| Compound | Space group | Case | Functional | Migration energy [eV] |
|---|---|---|---|---|
| Mo$_2$GeSi$_3$ | C222$_1$ | diffusion of interstitial Si, path: the easiest | ML-r²SCAN on a learned potential's paths | 0.52 |
| Tb2OS2 | P21/c | S migration by the interstitial mechanism, charge: 1, path: the easiest | ML-HSE06 on a learned potential's paths | 0.43 |
| YFeB2 | P21/m | B migration by the interstitial mechanism, path: the easiest | ML-r²SCAN on a learned potential's paths | 1.01 |
| BeCa$_2$TeSe$_2$ | Cmc2$_1$ | Ca diffusion via vacancies, ion charge: 2, path: the easiest | ML-HSE06 on a learned potential's paths | 0.61 |
| Sn$_6$Zn$_2$NbZr | P4$_2$/mmc | Zr diffusion via vacancies, path: the easiest | ML-r²SCAN on a learned potential's paths | 2.22 |
| Nb$_3$LuO$_9$ | P2$_1$/m | Lu diffusion via vacancies, ion charge: 3, path: the easiest | ML-r²SCAN on a learned potential's paths | 3.34 |
| calcium difluoride (CaF$_2$) | P4$_2$/mnm | diffusion of interstitial Ca, ion charge: 2, path: the easiest | ML-HSE06 on a learned potential's paths | 0.87 |
| Sc$_8$Ge$_3$PS$_4$ | R$\bar{3}$m | diffusion of interstitial S, path: the easiest | ML-r²SCAN on a learned potential's paths | 0.92 |
| Ag2TeO4 | C2/m | O migration by the interstitial mechanism, path: the easiest | ML-r²SCAN on a learned potential's paths | 0.76 |
| AlBe$_2$AgS$_4$ | Pmn2$_1$ | Ag diffusion via vacancies, ion charge: 1, path: the easiest | ML-r²SCAN on a learned potential's paths | 0.98 |
| Sn$_6$B$_9$S$_2$O$_4$ | R$\bar{3}$m | diffusion of interstitial S, path: the easiest | ML-r²SCAN on a learned potential's paths | 0.87 |
| TaZr$_2$O$_6$ | C2/m | O diffusion via vacancies, path: the easiest | ML-r²SCAN+rVV10 on a learned potential's paths | 1.30 |